Estimated by a model fitted to DFT

Pm-3m Fe4N(100) on top of Pbam Ru5Si3(010); ML-estimated r²SCAN+rVV10; W_sep 4.76 J/m^2
P6/mmm ScB2(0001) on top of P4/mmm CoPt(001); ML-estimated r²SCAN+rVV10; W_sep 5.84 J/m^2
Au(111) on a LaAlO3(10−10) substrate; ML-estimated r²SCAN+rVV10 (remark: this method failed a lab check: a work of adhesion's change between two substrates); W_sep 0.75 J/m^2
P63/mmc Re(10-10) on top of Fddd TiGe2(111); ML-estimated r²SCAN+rVV10; W_sep 3.72 J/m^2
Pnma PtGe(001) on top of Fd-3m LiGa(111); ML-estimated r²SCAN+rVV10; W_sep 1.66 J/m^2
R-3c InF3(0001) on top of I-42d CuPN2(100); ML-estimated r²SCAN+rVV10; W_sep 1.05 J/m^2
Pmn21 Cu3AsS4(010) on top of Fm-3m KF(100); ML-estimated r²SCAN+rVV10; W_sep 0.22 J/m^2
I4/mcm CuAl2(101) on top of Im-3m Mo(111); ML-estimated r²SCAN+rVV10; W_sep 4.1 J/m^2
P-6m2 TaN(10-10) on top of I4/mcm Ni2B(211); ML-estimated r²SCAN+rVV10; W_sep 2.63 J/m^2
Fd-3m LaPt2(111) on top of Cmcm Al2TiO5(010); ML-estimated r²SCAN+rVV10 (remark: this method failed a lab check: work of separation); W_sep 1.51 J/m^2
Fm-3m Ac(111) on top of P4/mmm BaNb4O6(001); ML-estimated r²SCAN+rVV10; W_sep 1.99 J/m^2
Pd(001) on a BaF2(110) substrate; ML-estimated r²SCAN+rVV10 (remark: this method failed a lab check: a work of adhesion's change between two substrates); W_sep 0.54 J/m^2
Sb(0001) on a NbC(001) substrate; ML-estimated r²SCAN+rVV10 (remark: this method has passed no lab check, and failed one on pairs that react); W_sep 0.71 J/m^2
Pm-3m NbRh3(110) on Ibam SiS2(010); ML-estimated r²SCAN+rVV10 (remark: this method failed a lab check: work of separation); W_sep 1.73 J/m^2
Pm-3n V3Si(100) on top of Pnnm NiSb2(101); ML-estimated r²SCAN+rVV10; W_sep 2.95 J/m^2
Pm-3m HoRh(100) on top of I4/mcm SrS2(001); ML-estimated r²SCAN+rVV10 (remark: this method failed a lab check: work of separation); W_sep 2.96 J/m^2
C2/m TaAs2(20-1) on top of I4/mcm CuAl2(110); ML-estimated r²SCAN+rVV10; W_sep 1.95 J/m^2
I41/amd Sn(101) on top of Fm-3m TbAs(100); ML-estimated r²SCAN+rVV10; W_sep 0.86 J/m^2
P6/mmm ThIr5(11-21) on top of Cmce Ga(100); ML-estimated r²SCAN+rVV10; W_sep 3.69 J/m^2
Au(001) on a WSi-terminated W5Si3(110) substrate; ML-estimated r²SCAN+rVV10 (remark: this method has passed no lab check, and failed one on pairs that react); W_sep 3.41 J/m^2
P-6m2 NbN(10-10) on top of I4/m Ga2Te5(101); ML-estimated r²SCAN+rVV10 (remark: this method failed a lab check: work of separation); W_sep 0.35 J/m^2
P63/mmc Ta2AlC(0001) on top of Pbam Ru5Si3(100); ML-estimated r²SCAN+rVV10; W_sep 5.57 J/m^2
R-3c AlF3(10-14) on Fm-3m BaSe(100); ML-estimated r²SCAN+rVV10; W_sep 0.45 J/m^2
Pm-3m BaSnO3(110) on P21/c As2S3(010); ML-estimated r²SCAN+rVV10; W_sep 0.7 J/m^2